Estimates for ideal, clean interfaces

P4_132 Nb3Al2C (110) with a Fm-3m Al (110) overlayer by ML-estimated r²SCAN+rVV10 -> work of separation 3.24 J/m^2
P63/mmc V2GaC(10-10) on I-42d AgInS2(101) by ML-estimated r²SCAN+rVV10 (remark: this method failed a lab check: work of separation) -> work of separation 1.16 J/m^2
Im-3m Na(110) on P63/mmc MgMoN2(0001) by ML-estimated r²SCAN+rVV10 (remark: this method failed a lab check: work of separation) -> work of separation 1.22 J/m^2
C2/c BiO2 (111) with a P-3m1 MgBr2 (0001) overlayer by ML-estimated r²SCAN+rVV10 -> work of separation 0.27 J/m^2